Formula  Space group  Theory  vib. free energy (1000 K) [meV per atom]
orthorhombic BaCaFeSe₃  Cmcm  ML-r²SCAN+rVV10  -456
monoclinic S₂Cr(PO₄)₃  C2/c  ML-r²SCAN+U  -124
ScTiSbO6  P42nm  ML-r2SCAN meta-GGA  -179
tetragonal CaIn₂O₄  P4₁22  ML-r2SCAN meta-GGA  -242
monoclinic Cs₂RbMn(CN)₆  P2₁/c  ML-r2SCAN meta-GGA  -291
tetragonal AgBSe₂  I4̄2d  ML-r2SCAN meta-GGA  -375
tetragonal Li₂GaAlTe₄  I4̄2m  ML-r²SCAN+rVV10  -417
GeMn(SO4)2  P-1  ML-r²SCAN+U  -158
tetragonal Li₄Sn₂I₇Br  I4̄  ML-r²SCAN+rVV10  -538
YWO4  P2/c  ML-r²SCAN+U  -214
monoclinic LaAu₃O₆  C2/m  ML-r2SCAN meta-GGA  -258
monoclinic InGa₂CoS₆  C2/c  ML-r2SCAN meta-GGA  -326
cubic VCr₂  Fd3̄m  ML-r2SCAN meta-GGA  -286
Na3Pa2TaO9  P2  ML-r2SCAN meta-GGA  -275
orthorhombic DyY₉Mg₃Zn  Immm  ML-r2SCAN meta-GGA  -475
monoclinic NaCrGe₂O₆  C2/c  ML-r²SCAN+U  -191
orthorhombic Ba₂Sr₄Mg₃S₉  Pnma  ML-r²SCAN+rVV10  -379
rhombohedral La₃Se₄  R3̄m  ML-r²SCAN+rVV10  -494
perovskite YScO₃  -  ML-r²SCAN+U  -218
monoclinic CrSbSe₄  C2/m  ML-r²SCAN+rVV10  -414
orthorhombic Na₁₈Hf₇Sc₂O₂₆  Cmcm  ML-r2SCAN meta-GGA  -252
monoclinic K₄AlZnTe₃Se₇  C2  ML-r2SCAN meta-GGA  -498
monoclinic ZrGa₂MoO₆  C2/c  ML-r²SCAN+U  -206
monoclinic AgVTe₅  C2/c  ML-r²SCAN+U  -518
trigonal EuMg₂Bi₂  P3̄m1  ML-r²SCAN+rVV10  -487
SrCu2O2  I41/amd  ML-r2SCAN meta-GGA  -341
triclinic Fe₃VSb₂(PO₄)₆  P1  ML-r²SCAN+U  -167
TeOBr4  I4  ML-r²SCAN+rVV10  -479
monoclinic MgNiSc₄O₈  C2/m  ML-r²SCAN+U  -184
Bi4S3Se3  R3m  ML-r²SCAN+rVV10  -486
triclinic Tl₅CuBr₈  P1̄  ML-r2SCAN meta-GGA  -629